ML-r²SCAN predicts that Mn4Si2Hg10GePd6(11-21) surface (P-6, hexagonal) has an O adsorption energy (r2SCAN) of -0.42 eV.
ML-r2SCAN, quasi-harmonic to first order gives Sc3Ni4Al2Si2 (Immm) a direction-averaged linear expansion coefficient αL(300 K) computed with the r2SCAN functional of 10.7 ppm/°C.
ML-r2SCAN+rVV10 predicts that a neutral vacancy on the chlorine sublattice (V_Cl) in CsNa6Cl8 (P3, trigonal) (μ_Cl at the Cl-rich limit) has a defect formation enthalpy ΔHf of 0.69 eV.
ML-r²SCAN predicts that TiTe on an InGaAs2(110) substrate has a γ_int of 0.07 J/m2.